{"formula": "In₂Ni₂Si", "sg": "#166", "xc": "ML-DFT (r2SCAN)", "highest plasma frequency [eV]": 6.5}
{"formula": "ThMgFZn", "sg": "#99", "xc": "ML-DFT (r2SCAN)", "highest plasma frequency [eV]": 4.0}
{"formula": "Ca4Mg2PtAg", "sg": "R-3m", "xc": "ML-DFT (r2SCAN)", "highest plasma frequency [eV]": 4.6}
{"formula": "V₆MoY₅", "sg": "#189", "xc": "ML-DFT (r2SCAN)", "highest plasma frequency [eV]": 1.9}
{"formula": "SrAc₉Ga₇Au", "sg": "#139", "xc": "ML-DFT (r2SCAN)", "highest plasma frequency [eV]": 2.4}
{"formula": "AgNiCo₂", "sg": "#123", "xc": "ML-DFT (r2SCAN)", "highest plasma frequency [eV]": 6.8}
{"formula": "FeCoRu2", "sg": "Cmcm", "xc": "ML-DFT (r2SCAN)", "highest plasma frequency [eV]": 4.1}
{"formula": "La₂FeAgN", "sg": "#123", "xc": "ML-DFT (r2SCAN)", "highest plasma frequency [eV]": 3.2}
{"formula": "CuMgIn₄S₈", "sg": "#160", "xc": "ML-DFT (r2SCAN)", "highest plasma frequency [eV]": 1.2}
{"formula": "Y₅Al₅Ge", "sg": "#187", "xc": "ML-DFT (r2SCAN)", "highest plasma frequency [eV]": 2.5}
{"formula": "AuLi₁₂", "sg": "#139", "xc": "ML-DFT (r2SCAN)", "highest plasma frequency [eV]": 5.7}
{"formula": "BaCa3Sc3Cu4Pt", "sg": "C2/m", "xc": "ML-DFT (r2SCAN)", "highest plasma frequency [eV]": 2.9}